Machine-learning estimates, not calculations

- P63/mmc Pm(0001) on Fd-3m C(111): ML-r2SCAN+rVV10 (remark: this method failed a lab check: work of separation) work of separation 3.77 J/m²
- I4/mmm Hf3Te2(001) on Im-3m Nb(100): ML-r2SCAN+rVV10 work of separation 1.62 J/m²